Machine-learning estimates, not calculations

Al(111) deposited on HfN(001)
functional: surrogate r2SCAN+rVV10
remark: this method has passed no lab check, and failed one on pairs that react
work of separation: 2.06 J/m2

film of tetragonal Zr3Ge(100) on cubic YB12(100)
functional: surrogate r2SCAN+rVV10
work of separation: 4.95 J/m2

C2 Ni5Ge3(100) on Pmmn CuTe(001)
functional: surrogate r2SCAN+rVV10
work of separation: 1.2 J/m2

film of hexagonal MoP(0001) on cubic TbHg(100)
functional: surrogate r2SCAN+rVV10
work of separation: 3.83 J/m2

film of orthorhombic Fe3Al2Si4(010) on hexagonal Mg(10-11)
functional: surrogate r2SCAN+rVV10
work of separation: 2.05 J/m2

R-3 In6WO12(0001) on Fm-3m K2Se(111)
functional: surrogate r2SCAN+rVV10
work of separation: 0.49 J/m2

film of trigonal SiTe2(0001) on orthorhombic Ca3SiO(100)
functional: surrogate r2SCAN+rVV10
remark: this method failed a lab check: work of separation
work of separation: 1.27 J/m2

Ta(110) deposited on N-terminated Ti3AlN(001)
functional: surrogate r2SCAN+rVV10
remark: this method has passed no lab check, and failed one on pairs that react
work of separation: 3.81 J/m2

Fm-3m Co2MnGe(111) on P63/mmc C(0001)
functional: surrogate r2SCAN+rVV10
work of separation: 0.75 J/m2

film of tetragonal MoB(001) on tetragonal MgF2(100)
functional: surrogate r2SCAN+rVV10
remark: this method failed a lab check: work of separation
work of separation: 0.81 J/m2

film of cubic NiAl(110) on hexagonal MoN(11-20)
functional: surrogate r2SCAN+rVV10
work of separation: 2.91 J/m2

film of tetragonal ZnSnP2(100) on tetragonal Cu2ZnSnSe4(100)
functional: surrogate r2SCAN+rVV10
work of separation: 1.4 J/m2

film of cubic RbCl(100) on tetragonal Li2CN2(101)
functional: surrogate r2SCAN+rVV10
work of separation: 0.39 J/m2

film of cubic V(100) on hexagonal InN(11-20)
functional: surrogate r2SCAN+rVV10
remark: this method failed a lab check: work of separation
work of separation: 5.07 J/m2

film of rhombohedral SrSn2As2(0001) on monoclinic NbSb2(10-1)
functional: surrogate r2SCAN+rVV10
work of separation: 0.59 J/m2

film of tetragonal Pt2Si(101) on tetragonal AgInS2(110)
functional: surrogate r2SCAN+rVV10
remark: this method failed a lab check: work of separation
work of separation: 1.39 J/m2